Estimates, from a fitted model

# ML-estimated Debye θ [kelvin]; ML-estimated room-temperature thermal conductivity [W/(cm K)]; ML-estimated heat of formation [eV/atom]; ML-estimated volume per atom V₀ [Å³]
Ta$_{0.92}$P$_{0.08}$Fe$_{1.23}$Te$_{3}$, 180, 0.0158, -0.32, 24.2
Ce$_{2}$Pd$_{2}$In, 198, 0.094, -0.81, 23.9
Yb$_{2}$MnGe$_{2}$, 243, 0.0186, -0.67, 20.6
Nb20.4Ru5.5Rh0.2Ge3.9, 407, 0.131, -0.34, 16.63
Pr2Ge2.75Al0.25O3.5N3.5, 442, 0.0386, -1.78, 14.39
Pnna SrK6O4, 296, 0.0166, -1.60, 20.9
PdSi0.2Sb2Te0.8, 209, 0.0333, -0.30, 24.7
SrCoGe$_{3}$, 310, 0.189, -0.42, 19.00
R$\bar{3}$ Mo$_{6}$GdO$_{8}$, 416, 0.0342, -1.97, 12.36
Pr$_{2}$B$_{2}$CuAu$_{3}$, 216, 0.136, -0.50, 17.50
Te0.4V1.6Pt, 279, 0.0443, -0.43, 15.49
ErZnPb, 225, 0.127, -0.46, 23.4
NaRhC2, 357, 0.098, 0.09, 14.67
Na$_{9}$Co$_{3}$Sb$_{2}$S$_{14}$, 256, 0.0116, -0.87, 22.1
W$_{5}$InGe$_{2}$, 325, 0.102, 0.08, 15.84
CaCu2As0.59Sb1.41, 239, 0.164, -0.50, 20.2
Cr3Si0.9P0.1, 665, 0.133, -0.29, 11.80
Pnma Lu$_{0.79}$Sc$_{0.21}$MnSi, 360, 0.0331, -0.63, 17.21
SrCo$_{2}$Se$_{3}$, 225, 0.0193, -0.90, 22.3
Pm$\bar{3}$m Al$_{1.01}$Fe$_{0.0742}$Co$_{0.4208}$Ni$_{0.495}$, 540, 0.317, -0.57, 12.05
LiSiRu, 387, 0.125, -0.52, 13.98
R3 Sr14Si3As12, 246, 0.0127, -1.13, 29.1
YGeP$_{3}$, 365, 0.0321, -0.73, 20.5
Na$_{3}$LuZnAu$_{4}$, 170, 0.265, -0.44, 20.8
DyPtIn$_{5}$, 220, 0.407, -0.54, 23.0
CoLaSi$_{2}$, 414, 0.200, -0.71, 17.95
LaSb$_{2}$Pt$_{2}$, 198, 0.133, -0.97, 22.2
Cu$_{2}$Os$_{2}$O$_{7}$, 399, 0.062, -0.98, 10.66
YRhSb, 274, 0.101, -1.05, 20.8
R$\bar{3}$m LuAuAl$_{4}$Ge$_{2}$, 319, 0.199, -0.50, 19.34
CeBa$_{2}$, 111, 0.056, 0.01, 52.8
AlNa$_{6}$P$_{3}$, 351, 0.0173, -0.61, 23.0